Learned estimates of DFT results for materials that may not exist (not first-principles results).

We ran ML-r2SCAN meta-GGA on MgH₂Te₂O₈ (P2₁/c, #14) (at 300 kelvin) and found that its lattice contribution to thermal conductivity in the isotopically pure limit is 4.9 W/(m·K).
When In₂Ca₃B₄S₁₂ (P3̄1m, #162) (at 300 kelvin) is calculated with ML-r2SCAN+rVV10, the lattice contribution to thermal conductivity in the isotopically pure limit is 1.80 W/(m·K).
We ran ML-r2SCAN meta-GGA on ScTaO4 (P2/c) (temperature: 300) and found that its average lattice thermal conductivity κL at room temperature without isotope scattering (Boltzmann transport equation, r2SCAN) is 9.8 W/(m·K).
When CaMnZnP₂ (calcium manganese zinc phosphide) (P2₁/c, #14) (at 300 kelvin) is calculated with ML-r2SCAN+rVV10, the lattice contribution to thermal conductivity in the isotopically pure limit is 5.2 W/(m·K).
When Ca₂Li₉Se₄N₃ (Pm, #6) (at 300 kelvin) is calculated with ML-r2SCAN meta-GGA, the lattice contribution to thermal conductivity in the isotopically pure limit is 1.95 W/(m·K).
We ran ML-r2SCAN meta-GGA on ordered Cd₀.₂Mg₀.₈S (P3m1, #156) (at 300 kelvin) and found that its lattice contribution to thermal conductivity in the isotopically pure limit is 12.8 W/(m·K).
We ran ML-r2SCAN meta-GGA on CaGaSc3O7 (Cmme) (at 300 K) and found that its lattice contribution to thermal conductivity in the isotopically pure limit is 3.9 W/(m·K).
When Ca₅SnO₁₀B₂ (P2/m, #10) (temperature: 300) is calculated with ML-r2SCAN meta-GGA, the average lattice thermal conductivity κL at room temperature without isotope scattering (Boltzmann transport equation, r2SCAN) is 2.89 W/(m·K).
When Y₂MgS₄ (yttrium magnesium sulfide) (Pnma, #62) is calculated with ML-r2SCAN meta-GGA, the average lattice thermal conductivity κL at room temperature without isotope scattering (Boltzmann transport equation, r2SCAN) is 4.3 W/(m·K).
We ran ML-r2SCAN+rVV10 on ordered Mg₀.₈Hg₀.₂Se (I4̄, #82) (temperature: 300) and found that its average lattice thermal conductivity κL at room temperature without isotope scattering (Boltzmann transport equation, r2SCAN) is 2.56 W/(m·K).
We ran ML-r2SCAN meta-GGA on Sr4MgZn3O8 (R-3m) (at 300 K) and found that its lattice contribution to thermal conductivity in the isotopically pure limit is 2.12 W/(m·K).
When NaMgGaTe₃ (sodium magnesium gallium telluride) (Cm, #8) (at 300 kelvin) is calculated with ML-r2SCAN+rVV10, the lattice contribution to thermal conductivity in the isotopically pure limit is 1.89 W/(m·K).
We ran ML-r2SCAN+rVV10 on As₂MnSiSe₄ (Pc, #7) and found that its average lattice thermal conductivity κL at room temperature without isotope scattering (Boltzmann transport equation, r2SCAN) is 1.60 W/(m·K).
When AuSnCrY₈S₁₄ (Amm2, #38) (at 300 kelvin) is calculated with ML-r2SCAN meta-GGA, the lattice contribution to thermal conductivity in the isotopically pure limit is 1.18 W/(m·K).
When Al2Si2O7 (P3) is calculated with ML-r2SCAN meta-GGA, the average lattice thermal conductivity κL at room temperature without isotope scattering (Boltzmann transport equation, r2SCAN) is 19.2 W/(m·K).
When Fr2Rb3TlTeS2 (P212121) (at 300 K) is calculated with ML-r2SCAN meta-GGA, the lattice contribution to thermal conductivity in the isotopically pure limit is 0.293 W/(m·K).
We ran ML-r2SCAN meta-GGA on ordered Ca₀.₅Sr₀.₅O (P2₁/c, #14) (at 300 kelvin) and found that its lattice contribution to thermal conductivity in the isotopically pure limit is 5.3 W/(m·K).
When Be4Cd6Ge10Sb5P15 (I-4) (at 300 K) is calculated with ML-r2SCAN+rVV10, the lattice contribution to thermal conductivity in the isotopically pure limit is 9.7 W/(m·K).
When KAuS (Cmcm) (at 300 K) is calculated with ML-r2SCAN meta-GGA, the lattice contribution to thermal conductivity in the isotopically pure limit is 1.38 W/(m·K).
We ran ML-r2SCAN meta-GGA on CsMgH3 (Pmmn) (at 300 K) and found that its lattice contribution to thermal conductivity in the isotopically pure limit is 3.4 W/(m·K).
We ran ML-r2SCAN meta-GGA on C₃H₆ClNO (P2₁/c, #14) and found that its average lattice thermal conductivity κL at room temperature without isotope scattering (Boltzmann transport equation, r2SCAN) is 1.45 W/(m·K).
We ran ML-r2SCAN+rVV10 on Tm2TeSe2 (Immm) (temperature: 300) and found that its average lattice thermal conductivity κL at room temperature without isotope scattering (Boltzmann transport equation, r2SCAN) is 4.5 W/(m·K).
We ran ML-r2SCAN meta-GGA on Ag₂MgSnS₄ (silver magnesium tin sulfide) (Pna2₁, #33) (at 300 kelvin) and found that its lattice contribution to thermal conductivity in the isotopically pure limit is 0.63 W/(m·K).
When RbBr₂F₁₁ (P4₂/n, #86) (at 300 kelvin) is calculated with ML-r2SCAN meta-GGA, the lattice contribution to thermal conductivity in the isotopically pure limit is 0.57 W/(m·K).
We ran ML-r2SCAN+rVV10 on RaCd₂P₂ (radium cadmium phosphide) (P4̄2₁m, #113) (temperature: 300) and found that its average lattice thermal conductivity κL at room temperature without isotope scattering (Boltzmann transport equation, r2SCAN) is 2.54 W/(m·K).
When BeMgSiB₅ (Cmce, #64) (at 300 kelvin) is calculated with ML-r2SCAN meta-GGA, the lattice contribution to thermal conductivity in the isotopically pure limit is 16.3 W/(m·K).
When Al₂Nd₆TeC₅O₁₁ (P1̄, #2) (at 300 kelvin) is calculated with ML-r2SCAN meta-GGA, the lattice contribution to thermal conductivity in the isotopically pure limit is 2.59 W/(m·K).
We ran ML-r2SCAN+rVV10 on NaAlSn₅ intermetallic (P2₁, #4) and found that its average lattice thermal conductivity κL at room temperature without isotope scattering (Boltzmann transport equation, r2SCAN) is 1.20 W/(m·K).
We ran ML-r2SCAN meta-GGA on ScSmGe₂O₇ (C2, #5) (at 300 kelvin) and found that its lattice contribution to thermal conductivity in the isotopically pure limit is 3.7 W/(m·K).
When AlRhF₆ (aluminum rhodium fluoride) (R3̄, #148) (at 300 kelvin) is calculated with ML-r2SCAN meta-GGA, the lattice contribution to thermal conductivity in the isotopically pure limit is 20.7 W/(m·K).
We ran ML-r2SCAN+U on AlTiB₂O₆ (R3̄, #148) (at 300 kelvin) and found that its lattice contribution to thermal conductivity in the isotopically pure limit is 25.4 W/(m·K).
We ran ML-r2SCAN+rVV10 on Sn₃RuS₄ (tin ruthenium sulfide) (P6₃mc, #186) (at 300 kelvin) and found that its lattice contribution to thermal conductivity in the isotopically pure limit is 3.20 W/(m·K).